formula & theory & remark & electron barrier from the first layer into the second [eV] \\
\hline
Al$_{0.5}$Ga$_{0.5}$As/Al$_{0.0625}$Ga$_{0.9375}$As$_{0.25}$P$_{0.75}$ heterostructure on Al$_{0.625}$Ga$_{0.375}$As(001) & ML-HSE06 + SOC & this method failed a lab check & -0.24 \\
GaAs$_{0.0625}$Sb$_{0.9375}$/Hg$_{0.4375}$Cd$_{0.5625}$S$_{0.625}$Se$_{0.375}$ heterostructure on ZnTe(001) & ML-HSE06 + SOC & this method failed a lab check & -0.88 \\
In$_{0.625}$Ga$_{0.375}$As$_{0.5625}$P$_{0.4375}$/Si$_{0.59375}$Ge$_{0.40625}$ heterostructure on Si$_{0.25}$Ge$_{0.75}$(001) & ML-HSE06 + SOC & this method failed a lab check & -0.05 \\
GaAs/InAs$_{0.4375}$P$_{0.5625}$ heterostructure on InAs(001) & ML-HSE06 + SOC & this method failed a lab check & 0.07 \\
In0.75Ga0.25As/In0.3125Ga0.6875As0.4375P0.5625 on GaAs(001) & ML-HSE06 + SOC & this method failed a lab check & 0.57 \\
In$_{0.8125}$Ga$_{0.1875}$As$_{0.0625}$P$_{0.9375}$/GaAs$_{0.75}$Sb$_{0.25}$ heterostructure on InP(001) & ML-HSE06 + SOC & this method failed a lab check & -0.06 \\
In0.4375Ga0.5625As0.125P0.875/GaAs0.0625Sb0.9375 on InP(001) & ML-HSE06 + SOC & this method failed a lab check & 0.40 \\
Ge$_{0.875}$Sn$_{0.125}$/Si$_{0.34375}$Ge$_{0.65625}$ heterostructure on Si$_{0.75}$Ge$_{0.25}$(110) & ML-HSE06 + SOC & this method failed a lab check & 0.23 \\
In0.25Ga0.75As/Al0.625Ga0.375P0.0625Sb0.9375 on GaSb(001) & ML-HSE06 + SOC & this method failed a lab check & 1.26 \\
Si/Al$_{0.25}$Ga$_{0.75}$As$_{0.3125}$Sb$_{0.6875}$ heterostructure on GaAs(001) & ML-HSE06 + SOC & this method failed a lab check & 0.72 \\
GaAs0.4375Sb0.5625/GaP0.5625Sb0.4375 on InP(001) & ML-HSE06 + SOC & this method failed a lab check & 0.18 \\
In$_{0.0625}$Al$_{0.1875}$Ga$_{0.75}$N/Al$_{0.6875}$Ga$_{0.3125}$N heterostructure on Al$_{0.625}$Ga$_{0.375}$N(10$\bar{1}$0) & ML-HSE06 + SOC & this method failed a lab check & 0.75 \\